Properties predicted by machine learning for possibly hypothetical materials:

Q: What does ML-r²SCAN give for Gd3RuIn2Al3 (space group P-62m)?
A: The mean interband ε2 from 800 to 2500 nm is 27.

Q: What does ML-r²SCAN give for CePtSn (space group Pnma)?
A: The mean interband ε2 from 800 to 2500 nm is 28.